ML-DFT (r2SCAN) gives ordered ZrScSe₁.₅S₄.₅ [Pm] a vibrational Helmholtz free energy at 50 K of 39.4 meV per atom. ML-DFT (r2SCAN) gives F9 O2 Rb1 Sm2 V2 [Amm2] a vibrational Helmholtz free energy at 50 K of 50.2 meV per atom. ML-r²SCAN+U predicts that Ba1 F6 Mn1 [R3̄] has a vibrational Helmholtz free energy at 50 K of 53.7 meV per atom. ML-r²SCAN+U predicts that F3 K1 O1 V1 [Pbam] has a vibrational Helmholtz free energy at 50 K of 54.2 meV per atom. ML-r²SCAN+rVV10 gives Cu3 F7 Zr1 [P1] a vibrational Helmholtz free energy at 50 K of 42.7 meV per atom. ML-DFT (r2SCAN) gives F6 Hf1 Pd1 [P3̄1c] a vibrational Helmholtz free energy at 50 K of 48.1 meV per atom. ML-DFT (r2SCAN) gives orthorhombic dicalcium germanide a vibrational Helmholtz free energy at 50 K of 26.0 meV per atom. ML-DFT (r2SCAN) predicts that Lu4 Ni2 O12 Rh1 Sb1 [P2₁/c] has a vibrational Helmholtz free energy at 50 K of 63.2 meV per atom. ML-r²SCAN+U predicts that Cr3 Ga7 Nb14 O50 [P2₁] has a vibrational Helmholtz free energy at 50 K of 73.2 meV per atom. ML-DFT (r2SCAN) gives Mn3FeCo2BiP3O18 [P21] a vibrational Helmholtz free energy at 50 K of 81.5 meV per atom. ML-r²SCAN+U predicts that Ni3 O4 Sr1 [Pm3̄n] has a vibrational Helmholtz free energy at 50 K of 66.4 meV per atom. ML-DFT (r2SCAN) gives MnAlF4 [P21/c] a vibrational Helmholtz free energy at 50 K of 55.3 meV per atom. ML-DFT (r2SCAN) predicts that Ga3FeO6 [P-1] has a vibrational Helmholtz free energy at 50 K of 71.1 meV per atom. ML-DFT (r2SCAN) gives O12 Sb1 Zr6 [R3̄] a vibrational Helmholtz free energy at 50 K of 61.4 meV per atom. ML-DFT (r2SCAN) gives Au2ZrS5 [Pnma] a vibrational Helmholtz free energy at 50 K of 37.7 meV per atom. ML-r²SCAN+rVV10 predicts that GeIBr [P63/mmc] has a vibrational Helmholtz free energy at 50 K of 14.4 meV per atom.